Values estimated by a neural network for known or invented materials (not first-principles results):

ML-HSE06, on the structure from r2SCAN gives DyBiO3 (space group R-3, #148) an optical dielectric constant ε_∞ calculated with HSE06 of 4.5. ML-r2SCAN and r2SCAN+rVV10 gives CuMg2WO6 (space group P1) a high-frequency dielectric constant of 4.7. ML-r2SCAN predicts that CdSi2Au4SeS8 (space group R3m, #160) has a high-frequency dielectric constant of 6.5. ML-r2SCANh predicts that LiNbMoO6 (space group R3, #146) has a high-frequency dielectric constant of 4.8. ML-HSE06, on the structure from r2SCAN gives Lu2MgMn9Mo3O22 (space group R-3, #148) a high-frequency dielectric constant of 5.1. ML-r2SCAN gives KDyO2 (space group P21/c) a high-frequency dielectric constant of 3.2. ML-HSE06 predicts that Y5As2O10Cl (space group P21/c) has a high-frequency dielectric constant of 3.8. ML-r2SCAN and r2SCAN+rVV10 predicts that PtGeSe3 (space group C2/m) has a high-frequency dielectric constant of 9. ML-r2SCAN+U and HSE06 gives Ni15C4O24 (space group P-3m1, #164) a high-frequency dielectric constant of 4.2. ML-r2SCAN gives WCl4 (space group C2/m) an ion-clamped dielectric constant (r²SCAN) of 4.2. ML-HSE06 predicts that Li2AsNbS6 (space group P4mm) has a high-frequency dielectric constant of 4.9. ML-HSE06 gives Ca4V4AsPO11 (space group Cmcm, #63) a high-frequency dielectric constant of 5.1. ML-r2SCAN predicts that Tm6Y4Te15 (space group C2/m) has an ion-clamped dielectric constant (r²SCAN) of 7.9. ML-r2SCAN predicts that TiZnWN4 (space group Pnma, #62) has an ion-clamped dielectric constant (r²SCAN) of 10. ML-HSE06 gives BaCaV4F24 (space group P21/m) a high-frequency dielectric constant of 2.4. ML-r2SCAN gives BaSrSiO4 (space group P212121) a high-frequency dielectric constant of 3.2.